Estimated by a model fitted to DFT

{"compound": "WSe2", "space_group": "P63/mmc", "system": "Ca migration by the interstitial mechanism, bulk 2H, charge +2", "method": "estimated DFT-r2SCAN", "migration barrier [eV]": 1.47}
{"compound": "cubic indium sesquioxide", "system": "Cu_{i}–Mo_{In} complex", "method": "ML-predicted DFT-HSE06", "remark": "shallow levels aren't counted", "transition level below conduction band (+5/+4) [eV]": 2.12}